* ZnGaGe (F-43m), (110) surface plane: ML-RPBE OH adsorption energy using the revised PBE functional of Hammer, Hansen and Nørskov -0.13 eV
* Sc<sub>3</sub>CSe (Cmcm), (111) surface plane: ML-RPBE RPBE ΔE<sub>ads</sub>(*H) -1.05 eV
* La10Co4Bi5Rh6 (P4/mmm), (001) surface: an ML model of the study of adsorption in HSE06 (starting from r²SCAN's structures) ΔE<sub>ads</sub>(OH) at the HSE06 level -1.40 eV
* Ti2Au (I4/mmm), (001) surface: ML-RPBE RPBE ΔE<sub>ads</sub>(*H) -0.66 eV
* Nb<sub>4</sub>WSe<sub>10</sub> (Cmcm), (131) surface plane: an ML model of the study of adsorption in HSE06 (starting from r²SCAN+rVV10's structures) ΔE<sub>ads</sub>(CO) at the HSE06 level -1.17 eV
* Ba<sub>15</sub>ScZn<sub>3</sub>In<sub>13</sub> (P4/mmm), (104) surface plane: ML-RPBE RPBE ΔE<sub>ads</sub>(*Cl) -2.45 eV
* HfMoCo<sub>4</sub> (F-43m), (110) surface plane: ML-RPBE RPBE ΔE<sub>ads</sub>(*N) -1.58 eV
* PdMg<sub>3</sub> (Pm-3m), (111) surface plane: ML-RPBE RPBE ΔE<sub>ads</sub>(*H) -0.18 eV
* Rh<sub>5</sub>IrSn<sub>3</sub> (Imm2), (031) surface plane: ML-RPBE RPBE ΔE<sub>ads</sub>(*N) 0.05 eV
* PrPdGa (P-62m), (0001) surface plane: ML-RPBE RPBE ΔE<sub>ads</sub>(*N) -0.94 eV
* CrVN<sub>2</sub> (P-3m1), (01-13) surface plane: an ML model of the study of adsorption in HSE06+D4 (starting from r²SCAN's structures) energy of adsorption of oxygen from D4-corrected HSE06 -1.10 eV
* Zr<sub>3</sub>Mo<sub>2</sub>N<sub>3</sub> (I4/mmm), (001) surface plane: ML-r2SCAN meta-GGA O adsorption energy (r2SCAN) -0.43 eV